| Crystal | Symmetry | Theory | Transverse speed of sound [km s⁻¹] |
|---|---|---|---|
| orthorhombic Ca-Pt-Ga compound CaPtGa | Pnma | ML-r²SCAN | 1.76 |
| orthorhombic La-Ir-Rh compound LaIr2Rh3 | Cmcm | ML-r²SCAN | 2.38 |
| monoclinic Sc6BiAs2S3 | C2/m | ML-r²SCAN | 3.40 |
| tetragonal Cs-Ir-Al compound CsIr2Al9 | P4/mbm | ML-r²SCAN | 3.02 |